Values estimated by a neural network for known or invented materials (not simulated directly)

compound; space group; system; functional; remark; result
barium manganese indium iodide Ba₂Mn₄In₂I; Fm3̄m; -; ML-DFT (r2SCAN); -; shear modulus 20.0 GPa
YLuCs₂Si₂S₈; C2; Si_Cs; ML-hybrid DFT (HSE06); further charges may be stable; transition level above valence band (0/-1) 2.57 eV
a-SiO₂/a-HfO₂ interface with Mg–Yb oxide interlayer (cation ratio 50:50); -; -; ML-DFT (r2SCAN); "a learned potential made the glass; this method failed a lab check; the HfO2 is largely crystalline"; threshold shift -0.306 V
film of Os₃Ti on a-Al₂O₃, with 2 interfacial O atoms per nm²; -; -; ML-DFT (r2SCAN); a learned potential made the glass; unrelaxed work of separation 2.43 J/m²
Ge₃N₄(101̄0) covered by rhombohedral Al₂O₃(0001); -; -; ML-r2SCAN+rVV10 with HSE06 band edges; -; valence offset (film less substrate) -1.73 eV
Dy₂MnPt intermetallic; Pmn2₁; -; ML-DFT (r2SCAN); 4f levels left out; predicted band gap 0.00 eV
zirconium; P6/mmm; isolated Si solute atom; ML-DFT (r2SCAN); -; heat of solution from its element -0.95 eV
ordered MgSe₀.₂S₀.₈; I4/mmm; neutral Vac_Se, selenium-rich environment; ML-DFT (r2SCAN); -; formation energy 4.50 eV
Hf₂GeSbPd₁₀; Fddd; (012)-oriented surface; ML-DFT (r2SCAN); -; adsorption energy of CO by r2SCAN -1.44 eV
Si₀.₇₁₈₇₅Ge₀.₂₈₁₂₅–Si₀.₂₅Ge₀.₇₅ heterointerface grown on AlP₀.₆₈₇₅Sb₀.₃₁₂₅(001); -; -; ML-HSE06+SOC; this method failed a lab check; hole barrier from the first layer into the second -0.26 eV
In₀.₁₂₅Ga₀.₈₇₅As–Al₀.₂₅Ga₀.₇₅As heterointerface grown on GaAs(110); -; -; ML-HSE06+SOC; this method failed a lab check; electron barrier from the first layer into the second 0.29 eV
PtSnBi₃ intermetallic; C2/m; (201̄)-oriented surface; ML-r2SCAN+rVV10; -; work function 4.12 eV
Y₃Ir₂Au intermetallic; P4/mmm; -; ML-DFT (r2SCAN); -; plasma frequency 5.05 eV
a-SiO₂/a-HfO₂ interface with Mo–Ra oxide interlayer (cation ratio 50:50); -; -; ML-DFT (r2SCAN); "a learned potential made the glass; this method failed a lab check; the HfO2 is largely crystalline"; threshold shift -0.851 V
melt-quenched amorphous SiO₂-GeO₂-MgO (40 mol% GeO₂ and 20 mol% MgO, balance SiO₂); -; -; ML-DFT (r2SCAN); a learned potential made the glass; static dielectric constant 6.09
barium manganese gold oxide BaMnAuO₃; C2/m; -; ML-DFT (r2SCAN); -; predicted band gap 0.67 eV